Machine-learning estimates, not calculations

Compound & Symmetry & Case & Method & Remark & Result \\
\hline
4H-SiC & - & Cl_Si-C_i pair & ML-estimated HSE06 & shallow levels aren't counted & position of the +2/+1 level above the VBM 0.17 eV \\
diamond cubic Si & Fd-3m & Sb on Si's site next to interstitial Fe & estimated HSE06 & - & binding energy associated with Sb_Si(+1) + Fe_i(0) → Sb_Si–Fe_i(+1) 0 eV \\